Within ML-r2SCAN, Ca2Mg6Zn25Cu6Rh3 (Cmm2) is found to have a ΘD of 343 K.

Within ML-r2SCAN, Y3HoS6 (R-3) is found to have a phonon contribution to the Helmholtz free energy (T = 1000 K) of -363 meV atom⁻¹.